crystal, theory, remark, result
Ta0.9Al0.1O1.75P0.44 on GaN, ML-r2SCAN with hybrid band edges, a learned potential made the glass; this method failed a lab check, "conduction band offset (CBO, Ta0.9Al0.1O1.75P0.44 minus GaN) 1.16 eV"
amorphous Fe2O3 on 4H-SiC, ML-r2SCAN with hybrid band edges, a learned potential made the glass; this method failed a lab check, "conduction band offset (CBO, Fe2O3 minus 4H-SiC) -0.06 eV"
amorphous Ti0.8Mg0.2O1.8 on monolayer MoS2, ML-r2SCAN with hybrid band edges, a learned potential made the glass; this method failed a lab check, "conduction band offset (CBO, Ti0.8Mg0.2O1.8 minus MoS2) 0.86 eV"
amorphous B2O3 on monolayer MoS2, ML-r2SCAN with hybrid band edges, a learned potential made the glass; this method failed a lab check, "conduction band offset (CBO, B2O3 minus MoS2) 3.76 eV"
Be0.3Ca0.7O on InGaAs2, ML-r2SCAN with hybrid band edges, a learned potential made the glass; this method failed a lab check, "conduction band offset (CBO, Ca0.7Be0.3O1 minus InGaAs2) 2.63 eV"
Al2O3 on SiGe, ML-r2SCAN with hybrid band edges, a learned potential made the glass; this method failed a lab check, "conduction band offset (CBO, Al2O3 minus SiGe) 2.07 eV"
Dy0.9Zr0.1O1.55 on 4H-SiC, ML-r2SCAN with hybrid band edges, a learned potential made the glass; this method failed a lab check; 4f levels left out, "conduction band offset (CBO, Dy0.9Zr0.1O1.55 minus 4H-SiC) -0.14 eV"
amorphous La1O0.91N0.39 on InAlAs2, ML-r2SCAN with hybrid band edges, a learned potential made the glass; this method failed a lab check, "conduction band offset (CBO, La1O0.91N0.39 minus InAlAs2) 0.86 eV"
In0.7Y0.3O1.09As0.27 on 4H-SiC, ML-r2SCAN with hybrid band edges, a learned potential made the glass; this method failed a lab check, "conduction band offset (CBO, In0.7Y0.3O1.09As0.27 minus 4H-SiC) -1.72 eV"
MgZrO3 on SiGe3, ML-r2SCAN with hybrid band edges, a learned potential made the glass; this method failed a lab check, "conduction band offset (CBO, MgZrO3 minus SiGe3) 2.28 eV"
Nb0.8Si0.2O2.4 on 4H-SiC, ML-r2SCAN with hybrid band edges, a learned potential made the glass; this method failed a lab check, "conduction band offset (CBO, Nb0.8Si0.2O2.4 minus 4H-SiC) -0.03 eV"
Zr0.7La0.3O1.13N0.48 on Si, ML-r2SCAN with hybrid band edges, a learned potential made the glass; this method failed a lab check, "conduction band offset (CBO, Zr0.7La0.3O1.13N0.48 minus Si) 0.99 eV"
Lu0.8Si0.2O1.6 on Si, ML-r2SCAN with hybrid band edges, a learned potential made the glass; this method failed a lab check, "conduction band offset (CBO, Lu0.8Si0.2O1.6 minus Si) 1.92 eV"
Ta0.9Ga0.1O2.4 on GaN, ML-r2SCAN with hybrid band edges, a learned potential made the glass; this method failed a lab check, "conduction band offset (CBO, Ta0.9Ga0.1O2.4 minus GaN) 1.31 eV"
Sc0.7Si0.3O1.65 on Ga2AsP, ML-r2SCAN with hybrid band edges, a learned potential made the glass; this method failed a lab check, "conduction band offset (CBO, Sc0.7Si0.3O1.65 minus Ga2AsP) 2.12 eV"
Si0.9Cu0.1O1.9 on monolayer MoS2, ML-r2SCAN with hybrid band edges, a learned potential made the glass; this method failed a lab check, "conduction band offset (CBO, Si0.9Cu0.1O1.9 minus MoS2) 2.60 eV"
Al0.8Hf0.2O1.6 on GaAs, ML-r2SCAN with hybrid band edges, a learned potential made the glass; this method failed a lab check, "conduction band offset (CBO, Al0.8Hf0.2O1.6 minus GaAs) 2.34 eV"
amorphous Sc0.8Hf0.2O1.6 on Ge, ML-r2SCAN with hybrid band edges, a learned potential made the glass; this method failed a lab check, "conduction band offset (CBO, Sc0.8Hf0.2O1.6 minus Ge) 2.68 eV"
amorphous In0.9Ta0.1O1.6 on GaN, ML-r2SCAN with hybrid band edges, a learned potential made the glass; this method failed a lab check, "conduction band offset (CBO, In0.9Ta0.1O1.6 minus GaN) -1.25 eV"
Sc0.8Al0.2O1.5 on GaN, ML-r2SCAN with hybrid band edges, a learned potential made the glass; this method failed a lab check, "conduction band offset (CBO, Sc0.8Al0.2O1.5 minus GaN) 1.91 eV"
amorphous La0.9Si0.1N1.03 on 4H-SiC, ML-r2SCAN with hybrid band edges, a learned potential made the glass; this method failed a lab check, "conduction band offset (CBO, La0.9Si0.1N1.03 minus 4H-SiC) -0.52 eV"
amorphous Ta0.8Hf0.2O2.4 on InP, ML-r2SCAN with hybrid band edges, a learned potential made the glass; this method failed a lab check, "conduction band offset (CBO, Ta0.8Hf0.2O2.4 minus InP) 1.97 eV"
Lu0.8Zn0.2O1.4 on InP, ML-r2SCAN with hybrid band edges, a learned potential made the glass; this method failed a lab check, "conduction band offset (CBO, Lu0.8Zn0.2O1.4 minus InP) 1.92 eV"
amorphous Hf0.7Ti0.3O2 on monolayer MoS2, ML-r2SCAN with hybrid band edges, a learned potential made the glass; this method failed a lab check, "conduction band offset (CBO, Hf0.7Ti0.3O2 minus MoS2) 1.52 eV"